Li3Al3V7WO16 [P-1] was studied in ML-r2SCAN+U, where its bulk modulus equals 168 GPa. Within ML-r2SCAN meta-GGA, La2Mn2O3Te2 [I4/mmm] is found to have a bulk modulus of 61 GPa. Within ML-r2SCAN+rVV10, CsNaMg2Sb2 [P4mm] is found to have a bulk modulus of 24 GPa. Os2Mn3Fe [P63/mmc] was studied in ML-r2SCAN meta-GGA, where its bulk modulus equals 194 GPa. YAu2Zn3 [Imma] was studied in ML-r2SCAN meta-GGA, where its bulk modulus equals 108 GPa. Sc2V7Rh3C5 [Pm] was studied in ML-r2SCAN meta-GGA, where its bulk modulus equals 220 GPa. Li2NiCl4 [Cc] was studied in ML-r2SCAN+U, where its bulk modulus equals 26 GPa. Within ML-r2SCAN meta-GGA, TiZnGaAl [Pmmm] is found to have a bulk modulus of 118 GPa. Within ML-r2SCAN+rVV10, Pr3YTi5Bi6 [P4mm] is found to have a bulk modulus of 74 GPa. ZnSi9RuPt9 [I-42m] was studied in ML-r2SCAN meta-GGA, where its bulk modulus equals 194 GPa. Ho12SbAs2N3 [P-62m] was studied in ML-r2SCAN meta-GGA, where its bulk modulus equals 82 GPa. Within ML-r2SCAN meta-GGA, Tm(HCO2)3 (thulium(III) formate) [R3m] is found to have a bulk modulus of 98 GPa.